A fitted model's guesses for real and hypothetical materials (not simulated directly).

Zn0.55P0.45O1.675 glass was studied in ML-r2SCAN+rVV10 (remark: a learned potential made the glass), where its material density equals 3.81 g/cm3.
Within ML-r2SCAN+rVV10, Ta0.84Al0.14Si0.02O2.35 glass (remark: a learned potential made the glass) is found to have a material density of 6.93 g/cm3.
amorphous In–Sn–W–O (16.2 at.% In, 13.8 at.% Sn, 4.5 at.% W and 65.5 at.% O) was studied in ML-r2SCAN+rVV10 (remark: a learned potential made the glass), where its material density equals 6.81 g/cm3.
Within ML-r²SCAN, B18Nb76Te6 glass (remark: a learned potential made the glass) is found to have a material density of 7.83 g/cm3.
Hf0.43Zr0.3Al0.27O1.865 glass was studied in ML-r2SCAN+rVV10 (remark: a learned potential made the glass), where its material density equals 6.88 g/cm3.
Within ML-r²SCAN, non-crystalline Fe73Hf18Si9 (remark: a learned potential made the glass) is found to have a material density of 9.27 g/cm3.
Within ML-r2SCAN+rVV10, B0.58Zr0.42OxNy glass (N/(N+O) = 0.33) (remark: a learned potential made the glass) is found to have a material density of 3.89 g/cm3.
Within ML-r2SCAN+rVV10, Ge33S12Sb37Te18 glass (remark: a learned potential made the glass) is found to have a material density of 5.42 g/cm3.
Within ML-r2SCAN+rVV10, amorphous Ag65Au26Ni9 oxide (remark: a learned potential made the glass) is found to have a material density of 8.70 g/cm3.
Zn0.69Sn0.15In0.09Ga0.07O1.23 glass was studied in ML-r2SCAN+rVV10 (remark: a learned potential made the glass), where its material density equals 5.94 g/cm3.
non-crystalline Co43Ni53P4 was studied in ML-r²SCAN (remark: a learned potential made the glass), where its material density equals 8.81 g/cm3.
La0.68Mg0.32O1.34 glass was studied in ML-r2SCAN+rVV10 (remark: a learned potential made the glass), where its material density equals 5.59 g/cm3.
Within ML-r2SCAN+rVV10, Zr0.68P0.32O2.16 glass (remark: a learned potential made the glass) is found to have a material density of 4.39 g/cm3.
Na0.55Bi0.41Ta0.04O0.99 glass was studied in ML-r2SCAN+rVV10 (remark: a learned potential made the glass), where its material density equals 6.16 g/cm3.
Within ML-r2SCAN+rVV10, In0.35Al0.27Zn0.25Sn0.13O1.44 glass (remark: a learned potential made the glass) is found to have a material density of 5.65 g/cm3.
non-crystalline B15Fe74P11 was studied in ML-r²SCAN (remark: a learned potential made the glass), where its material density equals 7.10 g/cm3.